ML-r2SCANh predicts that Mg<sub>7</sub>Be<sub>15</sub>Ge<sub>2</sub>P<sub>16</sub> (No. 130) has a high-frequency dielectric constant ε<sub>∞</sub> of 9.4. ML-DFT-r2SCAN gives a (010)-oriented CdInAlAs<sub>2</sub>S surface (No. 44) a VBM depth below vacuum of 5.32 eV. ML-DFT-r2SCAN predicts that SrNiAs (No. 216) has a predicted bandgap energy of 0.00 eV. ML-DFT-HSE06 gives Nb<sub>2</sub>Ru<sub>6</sub>C (No. 225) a predicted bandgap energy of 0.00 eV. ML-r2SCAN+rVV10 predicts that the In<sub>2</sub>Se<sub>3</sub>(10-10) (P6<sub>1</sub>)/Si<sub>3</sub>Ge(110) (P-4m2) [diamond structure (100)] interface, lattice match 2 (remark: this method failed a lab check) has an interface separation energy of 1.25 J/m2. ML-r2SCAN+rVV10 with HSE06 band edges gives Li<sub>2</sub>SiO<sub>3</sub>(100) covered by Cu<sub>3</sub>Au(111) an electron barrier height of 3.72 eV. ML-DFT-HSE06 gives the (011) surface of PbO (Pnma) (from the bulk band edges) a VBM depth below vacuum of 5.20 eV. ML-DFT-r2SCAN predicts that Ag<sub>3</sub>PtCa<sub>4</sub> (No. 123) has a ρ(300 K) of 10.2 micro-ohm cm. ML-r2SCAN+rVV10 gives the NbN(10-12) (P-6m2)/Ag<sub>2</sub>O<sub>3</sub>(010) (Fdd2) interface, lattice match 2 (remark: this method failed a lab check) an interface separation energy of 6.96 J/m2. ML-r2SCAN+rVV10 predicts that amorphous Ge<sub>29.1</sub>Mg<sub>6.4</sub>O<sub>64.5</sub> (remark: a learned potential made the glass) has a formation energy of -1.89 eV per atom. ML-DFT-r2SCAN predicts that BaMn<sub>2</sub>Al<sub>12</sub>Ni<sub>7</sub> (No. 10) has a B<sub>0</sub> of 97 GPa. ML-DFT-r2SCAN gives the HfO<sub>2</sub>/crystalline Au<sub>3</sub>V interface (remark: a learned potential made the glass; this method failed a lab check) a gate electrode EWF of 4.55 eV. ML-RPBE gives the (10-12) surface of MgNi3Ga2 (P-3m1) a CH<sub>3</sub> adsorption energy (RPBE) of 0.93 eV. ML-r2SCAN+rVV10 gives the InSe(0001) (P6<sub>3</sub>/mmc)/Er<sub>2</sub>O<sub>2</sub>Se(0001) (P-3m1) interface (remark: this method failed a lab check) an interface separation energy of 0.34 J/m2. ML-DFT-r2SCAN gives Eu3Sn2GeSb3O18 (P1) an ε<sub>elec</sub> from r2SCAN of 4.33. ML-DFT-r2SCAN gives a neutral hafnium vacancy (V<sub>Hf</sub>) in HfIrSi<sub>3</sub> (No. 107) (hafnium-rich environment) a defect formation energy of 2.62 eV. ML-DFT-r2SCAN gives Fe3Ge on diamond(001) an energy per unit interface area of 4.63 J/m2. ML-r2SCAN+rVV10 predicts that a two-layer FeCl<sub>2</sub> slab (remark: this method failed a lab check) has a separation work of 0.207 J/m2. ML-DFT-r2SCAN gives Ba<sub>2</sub>TaO<sub>3</sub>N (No. 71) a predicted bandgap energy of 1.08 eV. ML-r2SCAN+rVV10 with HSE06 band edges gives P-4m2 Si3Ge(112) [diamond structure (110)] on F-43m CdS(110) a VBO (film − the substrate) of 1.84 eV. ML-r2SCAN+rVV10 predicts that Li2Cr2Te3O13 (P-1) has an average electron effective mass of 6.6 m_0. ML-DFT-r2SCAN gives a (010)-oriented Na<sub>2</sub>S<sub>2</sub>O<sub>7</sub> surface (No. 2) a VBM depth below vacuum of 7.90 eV. ML-DFT-HSE06 gives a neutral oxygen vacancy (V<sub>O</sub>) in La<sub>3</sub>AlO<sub>6</sub> (No. 36) (oxygen-rich environment) a defect formation energy of 6.49 eV. ML-r2SCAN+rVV10 with HSE06 band edges gives the AlAs(110) (F-43m)/MgSb<sub>2</sub>O<sub>6</sub>(001) (P4<sub>2</sub>/mnm) heterojunction a VBO (film − the substrate) of 2.21 eV.